These calculated values have been blurred a little, so none is exact

1. ZnTe in F-43m, vacancy-mediated copper diffusion, zinc-blende, on Zn's site, paired with a vacancy of Zn, charge -2, unpaired electrons: 1: approximate r2SCAN (remark: At the lowest form or the saddle a carrier is only weakly bound, and spreads over much of the supercell) energy barrier for diffusion (excluding formation) (in all three dimensions) 1.55 eV